Values estimated by a neural network for materials that may not exist (not calculations).

| Compound | Symmetry | Functional | Result |
|---|---|---|---|
| MnIn<sub>31</sub>O<sub>32</sub> | #107 | ML-r²SCAN | hole mass 5.5 m_e |
| Na<sub>3</sub>In<sub>2</sub>Sn<sub>9</sub>Sb<sub>3</sub>Se<sub>17</sub> | #2 | ML-r²SCAN+rVV10 | hole mass 0.46 m_e |
| SrMn<sub>2</sub>Cl<sub>6</sub> | #162 | ML-r²SCAN+U+rVV10 | hole mass 6.2 m_e |
| ZrP<sub>2</sub>O<sub>7</sub> (zirconium diphosphate) | #14 | ML-r²SCAN+U | hole mass 9.6 m_e |
| Fr3CrBr4Cl2 | Pbcn | ML-r²SCAN+U+rVV10 | hole mass 5.4 m_e |
| BiCu<sub>16</sub>Zr<sub>8</sub>B<sub>7</sub>Se<sub>16</sub>S<sub>16</sub> | #1 | ML-r²SCAN, averaged at 300 K, over all directions | mean hole mass 2.36 mₑ |
| Ca<sub>2</sub>YU<sub>2</sub>CoO<sub>10</sub> | #157 | ML-r²SCAN+U | hole mass 21.1 m_e |
| Li<sub>12</sub>Ce<sub>7</sub>Pu<sub>4</sub>ThS<sub>24</sub> | #12 | ML-r²SCAN, averaged at 300 K, over all directions | mean hole mass 21.2 mₑ |
| K<sub>3</sub>GeF<sub>7</sub> | #127 | ML-r²SCAN | hole mass 5.3 m_e |
| BeB<sub>4</sub>S<sub>7</sub> | #1 | ML-r²SCAN | hole mass 0.85 m_e |
| Ca4Ga2S3O13 | P2 | ML-r²SCAN | hole mass 7.3 m_e |
| Ca<sub>2</sub>ZnTeO<sub>6</sub> | #12 | ML-r²SCAN | hole mass 1.66 m_e |